Approximate values from a learned model for materials that may not exist (not first-principles results)

[ML-HSE06 hybrid DFT] LuAlSe3 (P3_112, #151): electronic permittivity = 5.5
[ML-r2SCAN meta-GGA] Co3Au/amorphous HfO2 (remark: a learned potential made the glass; this method failed a lab check): effective work function = 4.5 eV
[ML-r2SCAN meta-GGA] Ag3PO4(11-1) slab (C2/c, #15), from the bulk band edges: ionization potential = 5.6 eV
[ML-r2SCAN+rVV10] RuAl (110) bonded to MgSiN2 (010) (remark: this method failed a lab check): work of separation = 2.1 J/m²
[ML-GGA-PBEsol] YAl2C2 (P-3m1, #164): resistivity at 300 K = 15 μΩ cm
[ML-r2SCAN+rVV10] Y3ZnPS7 (P1, #1): hole mass = 1.7 m_e
[ML-r2SCAN meta-GGA] NbGaSi (I4/mmm, #139): mean linear thermal expansion at 300 K = 9 ppm/K
[ML-r2SCAN meta-GGA] Mg17Al11Pb (Cm), (001) surface: work function = 3.9 eV
[ML-r2SCAN+rVV10 with HSE06 band edges] F-43m GaAs (110)/P6_3/mmc MnTe (10-12): valence offset (film less substrate) = -0.2 eV
[ML-r2SCAN with HSE06 band edges] Mg6MnO8 (Fm-3m), Mg vacancy (remark: further charges may be stable): transition level above valence band (0/-1) = 1.2 eV
[ML-r2SCAN meta-GGA] CsNaMoOF6 (P-1, #2): shear modulus = 10 GPa
[ML-r2SCAN+rVV10] monolayer GaTe on RhTe2: unrelaxed work of separation = 0.3 J/m²